## (101̄4)-oriented Cs₂Th₂As₃ surface (space group R3̄m)
ML-RPBE results
DFT-RPBE adsorption energy E_ads of O: -1.94 eV

## V₇Fe₁₇Ga₄Al₄ (space group I4/mmm)
ML-r2SCAN results
plasma frequency: 2.14 eV

## amorphous Y57Ti27Zr16 oxide
ML-r2SCAN+rVV10 results
remark: a learned potential made the glass
ρ: 4.96 g cm⁻³

## Mg₆Sc₃Pd₇N₂O (space group R3̄)
ML-PBEsol results
shear modulus G: 45.7 GPa

## bilayer Sb₃S₄
ML-r2SCAN+rVV10 results
remark: this method failed a lab check
ideal work of separation: 0.333 J/m2

## Sr₃BiO₅ (space group C2/c)
ML-r2SCAN results
low-frequency dielectric constant: 20.0

## Cu₃AlO₆ (space group Cmc2₁)
ML-r2SCAN results
remark: without LO-TO splitting
highest Γ-point phonon frequency: 842 cm^-1

## NiRhF5 (space group C2/c), (10-2) surface
ML-r2SCAN results
ionization potential: 6.98 eV

## TaRh₅Pd₄ (space group P4/mmm)
ML-r2SCAN results
plasma frequency: 5.37 eV

## YCoB₄ (space group I4₁md)
ML-HSE06 results
estimated band-gap energy: 0.00 eV

## Ca₂InPb (space group Fm3̄m)
ML-r2SCAN results
shear modulus G: 20.4 GPa

## Pt3Zn on BeTe(001)
ML-r2SCAN with HSE06 band edges results
remark: this method failed a lab check
Schottky barrier Φn: 1.97 eV